{"formula": "Li9Ta16O48", "sg": "Fmmm", "case": "neutral O vacancy, O-rich", "xc": "ML-r2SCAN", "formation energy [eV]": -0.11}
{"formula": "TlSc(SO4)2", "sg": "P-3m1, #164", "case": "point defect V(O)⁰, under oxygen-rich conditions", "xc": "ML-r2SCAN", "formation energy [eV]": 3.02}
{"formula": "ScNi2Ge2 (scandium nickel germanide)", "sg": "I4/mmm, #139", "case": "point defect V(Sc)⁰, under scandium-rich conditions", "xc": "ML-r2SCAN", "formation energy [eV]": 3.56}
{"formula": "Fr3LaSnS5 (francium lanthanum tin sulfide)", "sg": "P-31m, #162", "case": "point defect V(S)⁰, under sulfur-rich conditions", "xc": "ML-r²SCAN+rVV10", "formation energy [eV]": 1.95}
{"formula": "AuAlSe2", "sg": "P21/m", "case": "neutral Au vacancy, Au-rich", "xc": "ML-r²SCAN+rVV10", "formation energy [eV]": 0.73}
{"formula": "InAsS3", "sg": "R3m, #160", "case": "point defect V(As)⁰, under arsenic-rich conditions", "xc": "ML-r²SCAN+rVV10", "formation energy [eV]": 1.93}
{"formula": "Ti3As2 (titanium arsenide)", "sg": "C2/m, #12", "case": "point defect V(As)⁰, under arsenic-rich conditions", "xc": "ML-r2SCAN", "formation energy [eV]": 4.02}
{"formula": "Cd8S7Se", "sg": "F-43m, #216", "case": "point defect V(Cd)⁰, under cadmium-rich conditions", "xc": "ML-r²SCAN+rVV10", "formation energy [eV]": 4.14}